Estimates from a network trained on simulations:

88SiO2·12MgO glass by ML-r²SCAN+rVV10 (remark: a learned potential made the glass) → tensile modulus 71 GPa
NaY2PaS6 (space group R3), Pa migration by the vacancy mechanism, charge: 2, path: the easiest by ML-r²SCAN+rVV10 on a learned potential's paths → E_mig 2.0 eV